Surrogate-model predictions

Task: estimate the surrogate r²SCAN+rVV10 result for ScB2(11-20) on a Ca2GeO4(100) substrate (remark: this method failed a lab check: work of separation).
Answer: work of separation 1.6 J/m²

Task: estimate the surrogate r²SCAN+rVV10 result for LaRh(010) on an YPt3(100) substrate.
Answer: work of separation 3.8 J/m²

Q: What does surrogate r²SCAN+rVV10 give for TiGa3(001) on a LaMg3(111) substrate?
A: The work of separation is 2.1 J/m².

Q: What does surrogate r²SCAN+rVV10 give for Ti(0001) on Ni2Si(100) (Co2Si structure) (remark: this method has passed no lab check, and failed one on pairs that react)?
A: The work of separation is 4.5 J/m².